Surrogate-model predictions

Within surrogate r2SCAN+rVV10, orthorhombic YGe3 (001) grown on tetragonal PdHg (101) is found to have an ideal work of separation (W_sep) of 1.9 J/m^2.
cubic cobalt (100) grown on orthorhombic rubidium trisulfide (010) was studied in surrogate r2SCAN+rVV10 (remark: this method failed a lab check: work of separation), where its ideal work of separation (W_sep) equals 2.49 J/m^2.
Within surrogate r2SCAN+rVV10, cubic calcium (110) grown on tantalum nitride (10-11) [P-62m] is found to have an ideal work of separation (W_sep) of 2.18 J/m^2.
Within surrogate r2SCAN+rVV10, tetragonal HgCdTe2 (001) [zincblende (100)] grown on hexagonal InGaO3 (10-12) is found to have an ideal work of separation (W_sep) of 0.46 J/m^2.
hexagonal Nb3S4 (10-10) grown on orthorhombic SrSn (111) was studied in surrogate r2SCAN+rVV10, where its ideal work of separation (W_sep) equals 1.24 J/m^2.
Within surrogate r2SCAN+rVV10, tetragonal titanium aluminide (001) grown on cubic gallium arsenide (100) (remark: this method failed a lab check: work of separation) is found to have an ideal work of separation (W_sep) of 3.69 J/m^2.
tetragonal tetrapalladium sulfide (110) grown on monoclinic Ag2ZnSiO4 (010) was studied in surrogate r2SCAN+rVV10 (remark: this method failed a lab check: work of separation), where its ideal work of separation (W_sep) equals 2.27 J/m^2.
Within surrogate r2SCAN+rVV10, orthorhombic platinum digermanide (110) grown on cubic tetrairon nitride (111) is found to have an ideal work of separation (W_sep) of 2.93 J/m^2.
Pm-3n Mo3Si(100) on R-3c Al2O3(01-12) was studied in surrogate r2SCAN+rVV10 (remark: this method failed a lab check: work of separation), where its ideal work of separation (W_sep) equals 1.87 J/m^2.
Within surrogate r2SCAN+rVV10, cubic ThRh3 (100) grown on tetragonal tin (110) is found to have an ideal work of separation (W_sep) of 3.91 J/m^2.
rhombohedral Zr3O (0001) grown on tetragonal indium bismuthide (001) was studied in surrogate r2SCAN+rVV10, where its ideal work of separation (W_sep) equals 2.14 J/m^2.
Within surrogate r2SCAN+rVV10, cubic lithium iodide (110) grown on orthorhombic nickel ferrite (100) [spinel (110)] is found to have an ideal work of separation (W_sep) of 1.14 J/m^2.
Within surrogate r2SCAN+rVV10, orthorhombic Ir2Si (001) grown on cubic SrN2O6 (110) (remark: this method failed a lab check: work of separation) is found to have an ideal work of separation (W_sep) of 0.84 J/m^2.
Within surrogate r2SCAN+rVV10, hexagonal zirconium monotelluride (10-11) grown on orthorhombic BiGaO3 (001) (remark: this method failed a lab check: work of separation) is found to have an ideal work of separation (W_sep) of 2.17 J/m^2.
cubic palladium (100) grown on monoclinic Gd3BiO3 (100) was studied in surrogate r2SCAN+rVV10 (remark: this method failed a lab check: work of separation), where its ideal work of separation (W_sep) equals 2.78 J/m^2.
I41/amd WB(001) on F-43m InAs(110) was studied in surrogate r2SCAN+rVV10 (remark: this method failed a lab check: work of separation), where its ideal work of separation (W_sep) equals 1.54 J/m^2.